| crystal | symmetry | case | theory | remark | result |
|---|---|---|---|---|---|
| single-layer PtTe2 contacted by TaS2 | - | - | ML-r²SCAN+rVV10 | - | unrelaxed work of separation 0.4 J/m² |
| O12 Te1 Ti2 V2 | Cc | - | ML-HSE06 | - | estimated band gap 3.7 eV |
| NbCr2/6H-SiC(000-1) Schottky junction | - | - | ML-r2SCAN | - | interface energy 1.8 J/m² |
| amorphous SiO2/HfO2 interface modified by an oxide layer of 50 at.% Lu and 50 at.% Yb on a cation basis | - | - | ML-r2SCAN | a learned potential made the glass; this method failed a lab check; the HfO2 is largely crystalline | threshold shift -0.26 V |
| amorphous Sb63Sr37 oxynitride with 26% N | - | - | an ML model of a learned potential | - | density 4.7 g/cm³ |
| Pb2Zr3S8 | C2/m | (20-1) surface | ML-r2SCAN | - | ionization energy 5.5 eV |
| amorphous SiO2/HfO2 with an oxide layer of 75% Ra and 25% Dy | - | - | ML-r2SCAN | a learned potential made the glass; this method failed a lab check; the HfO2 is largely crystalline | threshold shift -0.94 V |
| tetragonal SnO(001) on top of cubic ScF3(100) | - | - | ML-r²SCAN+rVV10 with HSE06 band edges | - | valence offset (film less substrate) 6.9 eV |
| amorphous In19P15O66 | - | - | ML-r²SCAN+rVV10 | a learned potential made the glass | formation energy -2.2 eV/atom |
| Al2 Ir5 Nb5 Zn3 | I-4 | - | ML-r2SCAN | - | bulk modulus 205 GPa |
| As2 Cd1 Cu2 Mn1 O8 | C2/m | migration of the As interstitial, ion charge: 1, path: the easiest | ML-r²SCAN+U on a learned potential's paths | - | migration barrier 0.8 eV |
| crystalline Ta3ScC4 on top of a-Al2O3 | - | - | ML-r2SCAN | a learned potential made the glass | unrelaxed work of separation 1.5 J/m² |
| fcc rhodium | - | single scandium impurity atom | ML-r2SCAN | - | heat of solution from its element -2.4 eV |
| amorphous B74Zr26 | - | - | ML-r2SCAN | a learned potential made the glass | density 5.6 g/cm³ |
| ZrSn(PO4)2 | C2/m | - | ML-r2SCAN | - | static dielectric constant 27 |
| Al1 Ir1 Ru1 Y2 | Imm2 | - | ML-r2SCAN | - | plasma frequency 3.8 eV |
| Cr(110)/ZnO(10−10) (wurtzite type) | - | - | ML-r²SCAN+rVV10 with HSE06 band edges | - | electron barrier -0.3 eV |
| La6NiAl2 | P-62m | - | ML-r2SCAN | - | plasma frequency 2.3 eV |
| N1 P1 Sr2 Zn1 | P21/m | - | ML-r2SCAN | - | hole mass 0.4 m_e |
| ZnIn2SiN4 | Pc | (010) surface | ML-r²SCAN+rVV10 | - | ionization energy 5.2 eV |
| orthorhombic Nb2B3(010) on a cubic ZnAl2O4(100) substrate, fit 3 | - | - | ML-r²SCAN+rVV10 with HSE06 band edges | this method failed a lab check | electron barrier 2.3 eV |
| hexagonal TaB2(10-11) on a rhombohedral La4Ti3O12(0001) substrate | - | - | ML-r²SCAN+rVV10 with HSE06 band edges | this method failed a lab check | electron barrier 0.6 eV |
| Hg1 Mg1 Sb2 Sr1 | Pm | - | ML-r²SCAN+rVV10 | - | hole mass 0.29 m_e |
| 2L-Al2Ge2O5(OH)4 (SG 1) | - | - | ML-r²SCAN+rVV10 | this method failed a lab check | work of separation 0.40 J/m² |
| HfSi2/GaN(000-1) Schottky junction | - | - | ML-r2SCAN | - | interface energy 0.2 J/m² |
| amorphous Si19.9Ta8.5Sc4.2O67.4 | - | - | ML-HSE06 | a learned potential made the glass | estimated gap with tail states 5.2 eV |
| TiNbTe4 bilayer | - | - | ML-r²SCAN+rVV10 | this method failed a lab check | work of separation 0.37 J/m² |
| Mg3PtAl3Si2 | P-62m | - | ML-r2SCAN | - | plasma frequency 4.4 eV |
| B2 N2 Se1 (10-1) | P2 | - | ML-r2SCAN | - | ionization energy 5.3 eV |
| Fe2 Ge1 La1 N1 (112) | Cmcm | - | an ML model of the study of adsorption in HSE06 (starting from r²SCAN's structures) | - | adsorption energy of OH by HSE06 -1.3 eV |
| Ba1 Fe2 Sb2 | I4/mmm | neutral Fe vacancy, Fe-rich conditions | ML-r²SCAN+rVV10 | - | formation energy 0.3 eV |
| Ba1 La1 N7 Si4 | P63mc | - | ML-r2SCAN | - | static dielectric constant 15 |